Estimated by a model fitted to DFT

{"compound": "Ni₂Si(001) on a Ni₃Sn₄(001) substrate", "method": "surrogate r²SCAN+rVV10", "work of separation [J/m²]": 2.73}
{"compound": "Co₂MnAl(111) on a TaN(101̄0) (P6̄m2) substrate", "method": "surrogate r²SCAN+rVV10", "work of separation [J/m²]": 3.41}
{"compound": "HfRu(100) on a Ru₇B₃(101̄0) substrate", "method": "surrogate r²SCAN+rVV10", "work of separation [J/m²]": 5.31}
{"compound": "Mo(100) on a PbSe(110) substrate", "method": "surrogate r²SCAN+rVV10", "remark": "this method failed a lab check: work of separation", "work of separation [J/m²]": 2.26}
{"compound": "R-3m NiBr2(0001) on Fddd Sc2S3(001)", "method": "surrogate r²SCAN+rVV10", "work of separation [J/m²]": 0.28}
{"compound": "Au(110) on a Sr₂Nb₂O₇(010) substrate", "method": "surrogate r²SCAN+rVV10", "remark": "this method failed a lab check: work of separation", "work of separation [J/m²]": 0.69}
{"compound": "Cmcm CaPtO3(010) on P63mc AlN(10-10)", "method": "surrogate r²SCAN+rVV10", "work of separation [J/m²]": 1.66}
{"compound": "AcOBr(001) on a SnF₃(100) substrate", "method": "surrogate r²SCAN+rVV10", "work of separation [J/m²]": 0.53}
{"compound": "P63mc BeO(11-20) on F-43m ScPtSb(110)", "method": "surrogate r²SCAN+rVV10", "work of separation [J/m²]": 0.5}
{"compound": "Rh(111)/V-terminated V₃Si(001) interface", "method": "surrogate r²SCAN+rVV10", "remark": "this method has passed no lab check, and failed one on pairs that react", "work of separation [J/m²]": 5.03}
{"compound": "ThO₂(110) on a Ba₃As₂O₈(011̄2) substrate", "method": "surrogate r²SCAN+rVV10", "work of separation [J/m²]": 1.3}
{"compound": "P6/mmm YCu5(11-21) on I-4 InPS4(100)", "method": "surrogate r²SCAN+rVV10", "remark": "this method failed a lab check: work of separation", "work of separation [J/m²]": 1.68}
{"compound": "Bi₂Sn₂O₇(110) on a cubic C(110) substrate", "method": "surrogate r²SCAN+rVV10", "work of separation [J/m²]": 1.74}
{"compound": "Co₂MnGa(100) on an IrO₂(110) substrate", "method": "surrogate r²SCAN+rVV10", "work of separation [J/m²]": 3.97}
{"compound": "Li(110)/MoN(101̄1) interface", "method": "surrogate r²SCAN+rVV10", "remark": "this method has passed no lab check, and failed one on pairs that react", "work of separation [J/m²]": 2.6}
{"compound": "HfH₂(112) on a ZnF₂(100) substrate", "method": "surrogate r²SCAN+rVV10", "remark": "this method failed a lab check: work of separation", "work of separation [J/m²]": 1.86}
{"compound": "AlB2-type YSi₂(112̄0) on a Ni₃Ge(110) substrate", "method": "surrogate r²SCAN+rVV10", "work of separation [J/m²]": 3.69}
{"compound": "I-43d Y2C3(100) on Im-3m Ta(100)", "method": "surrogate r²SCAN+rVV10", "work of separation [J/m²]": 2.96}
{"compound": "Au(001)/MoSi-terminated Mo₃Si(001) interface", "method": "surrogate r²SCAN+rVV10", "remark": "this method has passed no lab check, and failed one on pairs that react", "work of separation [J/m²]": 2.93}
{"compound": "P4/nmm LaCuOSe(100) on Pnma CsPbBr3(010)", "method": "surrogate r²SCAN+rVV10", "work of separation [J/m²]": 0.62}
{"compound": "ZnO(112̄0) on a Rb₂PtC₂(101̄0) substrate", "method": "surrogate r²SCAN+rVV10", "work of separation [J/m²]": 0.66}
{"compound": "HoMg(100) on an Au(111) substrate", "method": "surrogate r²SCAN+rVV10", "work of separation [J/m²]": 3.26}
{"compound": "ErMg(100) on a TiSi₂(001) (Cmcm) substrate", "method": "surrogate r²SCAN+rVV10", "work of separation [J/m²]": 2.75}
{"compound": "Pt(111) on a BaAl₂O₄(101̄0) substrate", "method": "surrogate r²SCAN+rVV10", "remark": "this method failed a lab check: work of separation", "work of separation [J/m²]": 1.6}
{"compound": "VRh₃(110) on a NbRh₃(111) substrate", "method": "surrogate r²SCAN+rVV10", "work of separation [J/m²]": 4.53}
{"compound": "Pnma LaScO3(001) on F-43m CdS(110)", "method": "surrogate r²SCAN+rVV10", "work of separation [J/m²]": 1.26}
{"compound": "KCl(110) on a Sr₂GeSe₄(100) substrate", "method": "surrogate r²SCAN+rVV10", "work of separation [J/m²]": 0.52}
{"compound": "R-3 ZnTiO3(0001) on F-43m AlSb(110)", "method": "surrogate r²SCAN+rVV10", "work of separation [J/m²]": 0.54}
{"compound": "ScSb(100) on a RuP₂(101) substrate", "method": "surrogate r²SCAN+rVV10", "remark": "this method failed a lab check: work of separation", "work of separation [J/m²]": 1.85}
{"compound": "Fdd2 PdF4(100) on P-3m1 MgI2(0001)", "method": "surrogate r²SCAN+rVV10", "work of separation [J/m²]": 0.39}
{"compound": "V(100) on a Ti(0001) substrate", "method": "surrogate r²SCAN+rVV10", "work of separation [J/m²]": 4.27}
{"compound": "CuAu(110) on a SrNb₄O₆(001) substrate", "method": "surrogate r²SCAN+rVV10", "work of separation [J/m²]": 1.45}